Surrogate-model predictions for known or invented materials (not simulated directly).

- F-43m CdSe(110) on top of P-3m1 La2O2Se(01-11): ML-r2SCAN+rVV10 (remark: this method failed a lab check) work of separation 0.52 J/m²
- Zr13Ru2 in P-1: ML-r²SCAN estimated band gap 0.00 eV
- monolayer SnS supported on ZrSiS: ML-r2SCAN+rVV10 with HSE06 band edges (remark: this method failed a lab check) electron barrier 1.63 eV
- Os2Si3 in Pbcn, Ga on Si's site, in the growth that favours it most: ML-r2SCAN with HSE06 band edges (remark: further charges may be stable) formation energy with Fermi level in mid gap 0.22 eV